# Properties predicted by machine learning for real and hypothetical materials (not first-principles results)

Task: estimate the ML-r²SCAN result for Rh and Sc on each other's sites in ScRh3 [Pm-3m] (charge: 0).
Answer: energy required to interchange two atoms on nearby lattice sites 1.84 eV

Q: What does ML-r²SCAN give for the Sn_Zr + Zr_Sn antisite pair in La2Zr3Zn10Sn3P2 [Fm-3m, No. 225] (charge: 0)?
A: The energy required to interchange two atoms on nearby lattice sites is 2.15 eV.

Task: estimate the ML-r²SCAN result for Cu and Nb on each other's sites in NbMg9Cu2 [P4/mmm] (charge: 0).
Answer: energy required to interchange two atoms on nearby lattice sites 0.05 eV

Task: estimate the ML-r²SCAN result for the As_Rh + Rh_As antisite pair in calcium rhodium arsenide (Ca4Rh7As6) [Im-3m, No. 229] (charge: 0).
Answer: energy required to interchange two atoms on nearby lattice sites 2.44 eV